Machine-learning estimates, not calculations

[ML-predicted r2SCAN+rVV10] NiSb(101̄1) (P6₃/mmc)/InTe(100) (Fm3̄m) stack: work of separation (WoS) = 1.49 J/m²
[ML-predicted r2SCAN+rVV10] NiAs(101̄1) (P6₃/mmc)/MgB₂(101̄1) (P6/mmm) stack: work of separation (WoS) = 2.42 J/m²